These calculated values have been blurred a little, so none is exact

We ran approximate HSE06 on one H atom in an interstitial position and N occupying one O site on neighbouring sites in theta-Al2O3 and found that its binding energy (attraction positive) for N_O(-1) + H_i(-1) → N_O–H_i(-2) is -0.85 eV. When P on Si's site next to a vacancy of Si in HfSiO4 [I41/amd] is calculated with approximate HSE06 (remark: P_Si–v_Si(-5) has rearranged away from the named sites; P_Si–v_Si(-5) may not be converged; P_Si–v_Si can rearrange into a lower defect; v_Si(-4) may not be converged; v_Si can rearrange into a lower defect), the binding energy (positive if they attract) (P_Si(-1) + v_Si(-4) → P_Si–v_Si(-5)) is -0.66 eV. When P on the N site paired with a N interstitial in wurtzite GaN [P63mc] is calculated with approximate HSE06, the binding energy for P_N(0) + N_i(0) → P_N–N_i(0) is 0.39 eV. When the S_N-S_N pair in BN [F-43m] is calculated with approximate HSE06, the energy gain upon S_N(+1) + S_N(+1) → S_N–S_N(+2) is -0.79 eV. When the Na_Ca-V_Ca complex in fluorite CaF2 is calculated with approximate HSE06 (remark: the host may rearrange around Na_Ca–v_Ca(-1); the host may rearrange around v_Ca(0)), the binding energy of the pair in charge state -1 is 1.34 eV. When the In_Si-Si_i complex in diamond cubic Si [Fd-3m] is calculated with approximate HSE06, the pair binding energy (In_Si(-1) + Si_i(+1) → In_Si–Si_i(0)) is 0.71 eV. We ran approximate HSE06 on an empty Si lattice site and a single H interstitial on neighbouring sites in alpha-quartz SiO2 [P3221] and found that its binding energy (positive if they attract) (between neutral defects) is 4.89 eV. We ran approximate HSE06 on Ga at a site normally held by Si and substitutional B on the Si site side by side in 4H-SiC and found that its complex binding energy for total charge -1 is -0.14 eV.